# Neural-network predictions for known or invented materials (not calculations)

Q: What does ML-r²SCAN+rVV10 with HSE06 band edges give for F-43m LiZnP(110) on Pmn21 Cu2MgSiS4(110)?
A: The valence-band edge of the film above that of the substrate is 0.96 eV.

Q: What does ML-DFT (r2SCAN) give for monoclinic ordered Pb2Se0.125S0.875 in C2?
A: The predicted band gap is 0.00 eV.